| Compound | Method | Remark | Electron barrier [eV] |
|---|---|---|---|
| PrPt2(100)/CrI3(0001) | ML-r2SCAN+rVV10 with HSE06 band edges | this method failed a lab check; 4f levels left out | 0.5 |